1. Gd2CoN2 (space group I4/mmm, #139): ML-DFT-r2SCAN saturation magnetization 1.742 T
2. NaLi2VSe4 (space group Ama2, #40): ML-r2SCAN+rVV10 shifted to the HSE06 gap birefringence at a wavelength of 589 nm 0.122
3. Sr2Pt3InAl4 (space group P-4m2, #115): ML-DFT-r2SCAN lowest plasma frequency ω_p 2.99 eV
4. TiMg3Li8 (space group R3m, #160): ML-DFT-r2SCAN Drude plasma energy (maximum over directions) 3.07 eV
5. Ca3Al3VSi2O14 (space group P321, #150): ML-r2SCAN shifted to the HSE06 gap estimated absorption onset relative to the band gap 0.061 eV
6. V3Co2 (space group P4/mbm, #127): ML-DFT-r2SCAN v_l 6.54 km/s
7. Ir3Pd8Rh4Au (space group P4mm, #99): ML-DFT-r2SCAN reflectivity for light of wavelength 450 nm 72.7 %
8. Ti5CrRh4 (space group P4/mmm, #123): ML-DFT-r2SCAN lowest plasma frequency ω_p 2.15 eV